Estimates, from a fitted model

Columns: ML-estimated lattice thermal conductivity [W/(m K)]; ML-estimated microhardness [gigapascals]; ML-estimated Young's modulus E [GPa]; ML-estimated enthalpy of formation [eV/atom]
Eu2 I1 Te1 1.45 1.14 41 -1.84
Bi2 Ti1 Zn2 2.02 2.22 71 -0.16
As2 Be3 Sb3 Sc3 6.7 4.96 110 -0.69
Al1 Sb3 Zn3 3.30 3.20 76 -0.17
Bi1 P1 3.56 1.14 59 -0.02
Ti1.028Gd0.08Ir1.222Sb 6.3 6.4 160 -0.79
SiGa3P7 8.7 8.8 130 -0.36
Ta0.05Sb2Te0.95Ru 1.68 3.14 100 -0.29